Surrogate-model predictions

ML-r²SCAN+rVV10 gives P213 RuSi (110) on top of P-3m1 CaZn2As2 (10-11) a W_sep of 1.38 J/m².

ML-r²SCAN+rVV10 gives P63/mmc V2AlC (0001) on top of P4/mmm Sr2Nb5O9 (001) a W_sep of 2.29 J/m².

ML-r²SCAN+rVV10 gives P4/mmm MnAl(001) on Pm-3m VRh3(100) a W_sep of 4.96 J/m².

ML-r²SCAN+rVV10 predicts that P6/mmm TiB2(10-12) on P63mc CdSe(10-10) (remark: this method failed a lab check: work of separation) has a W_sep of 1.81 J/m².

ML-r²SCAN+rVV10 predicts that P6/mmm TaB2 (10-12) on top of F-43m ScPtSb (110) (remark: this method failed a lab check: work of separation) has a W_sep of 2.93 J/m².

ML-r²SCAN+rVV10 predicts that P4/mbm Nb3Si2 (110) on top of R-3m Ge4As2Te7 (0001) (remark: this method failed a lab check: work of separation) has a W_sep of 1.65 J/m².

ML-r²SCAN+rVV10 gives C2/m TaTe2(20-1) on I4/mmm In(101) a W_sep of 0.59 J/m².

ML-r²SCAN+rVV10 predicts that P6222 TaGe2 (10-10) on top of Pnnm FeP2 (010) (remark: this method failed a lab check: work of separation) has a W_sep of 2.69 J/m².

ML-r²SCAN+rVV10 gives Cmce LaOS (110) on top of P63/mmc YSF (0001) a W_sep of 0.88 J/m².

ML-r²SCAN+rVV10 gives P63/mmc V2AlC (0001) on top of P6/mmm YSi2 (10-11) a W_sep of 3.7 J/m².

ML-r²SCAN+rVV10 predicts that Fm-3m Rb2PtCl6 (111) on top of Fm-3m Tl2PtCl6 (111) has a W_sep of 0.35 J/m².

ML-r²SCAN+rVV10 predicts that F-43m NiMnSb (100) on top of Pnnm CaCl2 (100) (remark: this method failed a lab check: work of separation) has a W_sep of 0.73 J/m².

ML-r²SCAN+rVV10 gives Fm-3m HgPo (100) on top of P4/nmm Bi2OS2 (001) (remark: this method failed a lab check: work of separation) a W_sep of 0.41 J/m².

ML-r²SCAN+rVV10 gives P6422 TaSi2 (10-11) on top of P42/mnm MgF2 (100) (remark: this method failed a lab check: work of separation) a W_sep of 0.46 J/m².

ML-r²SCAN+rVV10 predicts that R-3m MoB2(10-14) on P21/c Ba2Bi2O5(100) (remark: this method failed a lab check: work of separation) has a W_sep of 1.51 J/m².

ML-r²SCAN+rVV10 gives P-3m1 CaMg2Sb2 (0001) on top of Fm-3m HfO2 (111) a W_sep of 0.76 J/m².

ML-r²SCAN+rVV10 predicts that the TiN (001)–GaN (10−10) interface (remark: this method failed its lab check) has a W_sep of 1.23 J/m².

ML-r²SCAN+rVV10 gives Fm-3m TaN (100) on top of Fm-3m NdS (100) a W_sep of 1.25 J/m².

ML-r²SCAN+rVV10 predicts that the Y (0001)–rutile-type SiO2 (110) interface (remark: this method failed a lab check: a work of adhesion's change between two substrates) has a W_sep of 2.08 J/m².

ML-r²SCAN+rVV10 gives the Ir (111)–B-terminated ZrB2 (0001) interface (remark: this method has passed no lab check, and failed one on pairs that react) a W_sep of 5.03 J/m².

ML-r²SCAN+rVV10 predicts that the Cr (110)–MoN (0001) interface (remark: this method has passed no lab check, and failed one on pairs that react) has a W_sep of 4.58 J/m².

ML-r²SCAN+rVV10 gives Fddd TiSi2 (111) on top of Pbam Y4C5 (100) a W_sep of 1.59 J/m².

ML-r²SCAN+rVV10 predicts that Pbcn Mo2C (010) on top of P6222 NbSi2 (10-11) has a W_sep of 4.29 J/m².

ML-r²SCAN+rVV10 predicts that P-6m2 WN (10-10) on top of F-43m BAs (111)B (remark: this method failed a lab check: work of separation) has a W_sep of 1.06 J/m².